Surrogate-model predictions for known or invented materials:

Formula & Space group & System & Method & Remark & Result \\
\hline
orthorhombic Sr$_2$Ge(001) contacted by cubic FeNi$_3$(110) & - & - & ML-r2SCAN+rVV10 with HSE06 band edges & this method failed a lab check & n-type barrier height 0.42 eV \\
ZnZr$_4$P$_3$ & P6$_3$/mmc & neutral zinc vacancy, Zn-rich & ML-r2SCAN meta-GGA & - & formation energy E$_f$ 1.55 eV \\